{"formula": "Ni6AuSb2", "sg": "P-62m", "xc": "ML-r2SCAN", "B [GPa]": 165}